Values estimated by a neural network for possibly hypothetical materials (not calculations).

Formula	Space group	Method	Remark	Result
Nb5Cr2Fe6B16Mo	P42/mmc	ML-r2SCAN	-	hyperbolic bandwidth 0.000 eV
B-terminated rhenium diboride (0001) with a potassium(110) overlayer	-	ML-r2SCAN+rVV10	this method failed a lab check	metal–substrate work of adhesion W_a (not exceeding 2σ_metal) 0.268 J/m^2
Sc₃CS	Pm3̄m, No. 221	ML-r2SCAN	-	interband imaginary permittivity ε″ at 1 eV 15.2
Na₅SrI₆Cl₃	Pc, No. 7	ML-r2SCAN	-	conduction-band density-of-states effective mass 1.91 m_e